Ca8Cr3InV4O24 in P-1 was studied in ML-r2SCAN+U, with HSE06's ε∞, where its static dielectric constant κ equals 48.5.

Ca2HfV2O8 in Pm was studied in ML-DFT (r2SCAN), where its static dielectric constant κ equals 27.0.

Na4MnSnS6 in C2 was studied in ML-DFT (r2SCAN), where its static dielectric constant κ equals 13.9.

Within ML-r2SCAN+rVV10 and HSE06, HfCl4 (hafnium(IV) chloride) in Cmmm is found to have a static dielectric constant κ of 6.20.